Surrogate-model predictions

Interstitial O paired with P on the S sublattice at nearest-neighbour distance in 2H-WS2 (space group P63/mmc) was studied in estimated HSE06 (remark: shallow levels aren't counted), where its ε(0/-1) measured down from the conduction band edge equals 1.11 eV. A complex of a single Co interstitial and substitutional Mg on the Si site at nearest-neighbour separation in 4H-SiC was studied in ML-predicted HSE06 (remark: shallow levels aren't counted), where its energy of the +2/+1 transition below the conduction band bottom equals 3.04 eV. Interstitial C next to interstitial Cu in o-HfO2 (space group Pca21) was studied in estimated HSE06 (remark: shallow levels aren't counted), where its +6/+5 level below the conduction band minimum equals 4.75 eV. A single N atom replacing Al paired with the Na_i defect at nearest-neighbour distance in wurtzite AlN (space group P63mc) was studied in surrogate HSE06 (remark: shallow levels aren't counted), where its ε(+3/+2) measured down from the conduction band edge equals 5.2 eV. Within surrogate HSE06, the P_Si-Sc_Si pair in HfSiO4 (space group I41/amd) (remark: shallow levels aren't counted) is found to have a charge transition level (+1/0) below the conduction band minimum of 6.7 eV. Li on B's site next to Sc on B's site in zinc-blende BAs was studied in ML-HSE06 (remark: shallow levels aren't counted), where its charge transition level (0/-1) below the conduction band minimum equals 1.19 eV. Within ML-HSE06, an extra, interstitial hydrogen atom beside selenium replacing a silicon atom in Si-I (remark: shallow levels aren't counted) is found to have a distance of the +1/0 level below the conduction band of 0.1 eV. Within ML-HSE06, a nearest-neighbor pair of a zirconium atom occupying an aluminum site and an I_O substitution in theta-Al2O3 (remark: shallow levels aren't counted) is found to have a depth of the +1/0 level below the CBM of 1.74 eV.